# Properties predicted by machine learning for materials that may not exist

| formula | symmetry | method | result |
|---|---|---|---|
| cesium bismuth oxide CsBiO2 | C2/c, No. 15 | ML-r2SCAN | elastic constant (C13) 14 GPa |
| Mg2Mn2AlGa3Rh8 | P4/mmm | ML-r2SCAN | elastic constant (C66) 85.1 GPa |